Estimates from a network trained on simulations for materials that may not exist

Within ML-r2SCAN+rVV10, Li3CuIn4Se8 (space group P-4) is found to have a hole mass of 1.6 m_e.
RbFeAgClF8 (space group P1) was studied in ML-r2SCAN+U, where its hole mass equals 11 m_e.
GeSb2O7 (space group P21/c) was studied in ML-r2SCAN+rVV10, where its hole mass equals 4 m_e.
InAg2SbCl6 (space group C2/m) was studied in ML-r2SCAN+rVV10, where its hole mass equals 1.0 m_e.
Within ML-r2SCAN, Tl2ZrTe3 (space group P21/m) is found to have a hole mass of 0.30 m_e.
CeZnSbN (space group P4/nmm) was studied in ML-r2SCAN, where its hole mass equals 0.4 m_e.
Within ML-r2SCAN, Ti3N4 (space group R-3) is found to have a hole mass of 0.7 m_e.
Ba3Al2Ag2Te7 (space group Pnma) was studied in ML-r2SCAN, where its hole mass equals 0.9 m_e.
SrMnO(NbO3) (space group Pnma) was studied in ML-r2SCAN+U, where its hole mass equals 2.9 m_e.
La2Mg10GeTe3O24 (space group P-31c) was studied in ML-r2SCAN+rVV10, where its hole mass equals 6 m_e.
Zn2VO4F (space group Pmn21) was studied in ML-r2SCAN, where its hole mass equals 2.6 m_e.
K2MoNp3O12 (space group P4/mmm) was studied in ML-r2SCAN, where its hole mass equals 10 m_e.